Values estimated by a neural network for real and hypothetical materials (not simulated directly):

Calculations on amorphous (SnO2)0.593(Ga2O3)0.163(ZnO)0.244 with ML-r²SCAN+rVV10 (remark: a learned potential made the glass) yield a per-atom formation energy of -1.79 eV per atom. Calculations on amorphous Fe47Co30B23 with ML-r2SCAN (remark: a learned potential made the glass) yield a per-atom formation energy of 0.00 eV per atom. Calculations on amorphous (HfO2)0.55(MgO)0.36(SiO2)0.09 with ML-r²SCAN+rVV10 (remark: a learned potential made the glass) yield a per-atom formation energy of -3.44 eV per atom. With ML-r²SCAN+rVV10, we obtain for amorphous Hf0.51Zr0.49O1.634N0.244 (remark: a learned potential made the glass) a per-atom formation energy of -3.41 eV per atom. With ML-r2SCAN, we obtain for amorphous Co69Nb9B22 (remark: a learned potential made the glass) a per-atom formation energy of -0.01 eV per atom. With ML-r²SCAN+rVV10, we obtain for amorphous Hf0.58Al0.42O1.302N0.325 (remark: a learned potential made the glass) a per-atom formation energy of -3.10 eV per atom. With ML-r²SCAN+rVV10, we obtain for amorphous V89B11 oxide (remark: a learned potential made the glass) a per-atom formation energy of -2.63 eV per atom. With ML-r²SCAN+rVV10, we obtain for amorphous (SnO2)0.595(In2O3)0.266(SrO)0.139 (remark: a learned potential made the glass) a per-atom formation energy of -1.89 eV per atom.